Machine-learning estimates, not calculations

Q: What does ML-predicted HSE06 give for Ta on the Zr site adjacent to B on the Zr site in ordered Hf0.5Zr0.5O2 [#7] (an ordered alloy)?
A: The binding energy Eb (B_Zr^{1-} + Ta_Zr^{1-} ⇌ (B_Zr–Ta_Zr)^{2-}, isolated defects minus complex) is 0.29 eV.